# Values estimated by a neural network for materials that may not exist (not simulated directly)

Q: What does ML-r2SCANh give for InO4Pa (I41/a, No. 88)?
A: The ε(0) is 34.

Q: What does ML-RPBE give for the (0001) surface plane of AgLaO2 (R-3m, No. 166)?
A: The H2O adsorption energy using the revised PBE functional of Hammer, Hansen and Nørskov is -0.6 eV.

Q: What does ML-r2SCAN+U give for C4CaCo3O12 (P1, No. 1)?
A: The shear modulus G is 39 GPa.

Task: estimate the ML-DFT-r2SCAN result for AsAu8Si7Y16 (P21/m, No. 11).
Answer: bulk elastic modulus 82 GPa

Q: What does ML-r2SCAN+rVV10 give for GeSe3TeZr (Cmc21, No. 36) (at 300 kelvin)?
A: The κ_lat without phonon-isotope scattering is 5 W/mK.

Q: What does an ML model of a dielectric-dependent hybrid + SOC give for the PbTi0.75Sn0.25O3/Ba0.5Pb0.5Zr0.75Ge0.25O3 interface grown on BiScO3(001) (remark: this method failed a lab check)?
A: The valence-band offset (PbSn0.25Ti0.75O3 minus Ba0.5Pb0.5Zr0.75Ge0.25O3) is 0.3 eV.

Task: estimate the ML-DFT-r2SCAN result for the (100) surface of TlBaAgSiTe4 (I-4).
Answer: valence band maximum below the vacuum level 5.1 eV

Task: estimate the ML-DFT-r2SCAN result for the ZnO(0001)–Pt interface.
Answer: interfacial energy 1.4 J/m2

Task: estimate the ML-r2SCAN+rVV10 result for amorphous In71W22Hf7 oxide (remark: a learned potential made the glass).
Answer: mass density ρm 7.1 g/cm³

Q: What does ML-r2SCAN+rVV10 give for cubic CdTe(100) covered by cubic CuCl(110) (remark: this method failed a lab check)?
A: The work of separation is 0.4 J/m2.

Task: estimate the ML-DFT-r2SCAN result for Ba3CsLi3Pt3 (Cmcm, No. 63).
Answer: heat of formation -0.5 eV per atom

Q: What does ML-HSE06 + SOC give for the In0.0625Al0.0625Ga0.875P/InP0.1875As0.8125 interface grown on Al0.9375Ga0.0625P0.75Sb0.25(110) (remark: this method failed a lab check)?
A: The valence-band offset (In0.0625Al0.0625Ga0.875P minus InAs0.8125P0.1875) is -0.7 eV.

Q: What does ML-r2SCAN+rVV10 give for Zn(0001) on Sn-ended Ti2SnC(0001) (211 MAX structure) (remark: this method failed a lab check)?
A: The work of separation is 1.2 J/m2.

Task: estimate the ML-DFT-r2SCAN result for the (11-21) surface plane of Ba2Ge (P-62m, No. 189).
Answer: γ_surf 0.5 J/m2

Task: estimate the ML-r2SCAN+rVV10 result for Ba3CaS4 (P4/mmm, No. 123) (remark: without LO-TO splitting).
Answer: highest phonon wavenumber at q = 0 (without LO–TO splitting) 252 cm^-1

Task: estimate the ML-DFT-r2SCAN result for amorphous La73Te27 oxynitride with 41% N (remark: a learned potential made the glass).
Answer: static dielectric constant ε0 26